These calculated values have been blurred a little, so none is exact

At the approximate HSE06 hybrid DFT level, the In–Li complex (In(Ga)–Li(Ga)) in wurtzite GaN (P63mc, No. 186) shows a pair binding energy (isolated defects minus complex) for (In(Ga)–Li(Ga))^{-1} formed from In(Ga)^{0} + Li(Ga)^{-1} of 0.34 eV.
According to approximate HSE06 hybrid DFT, the Ga–La complex (Ga(Hf)–La(Zr)) in HfZrO4 (Pc, No. 7) (ordered alloy phase) (remark: the host may rearrange around Ga_Hf–La_Zr(0)) has a pair binding energy (isolated defects minus complex) for (Ga(Hf)–La(Zr))^{0} formed from Ga(Hf)^{0} + La(Zr)^{0} of 1.38 eV.
According to approximate HSE06 hybrid DFT, the Zn–vacancy complex (Zn(Ga)–Vac(Ga)) in InGaZnO4 (P2/m, No. 10) (ordered alloy phase) (remark: the host may rearrange around Zn_Ga–v_Ga(0); the host may rearrange around v_Ga(0); v_Ga can rearrange into a lower defect) has a pair binding energy (isolated defects minus complex) for Fermi energy at mid-gap of 0.39 eV.
At the approximate HSE06 hybrid DFT level, the Bi–Cl complex (Bi(Si)–Cl(i)) in Si-I shows a pair binding energy (isolated defects minus complex) for neutral defects of 0.75 eV.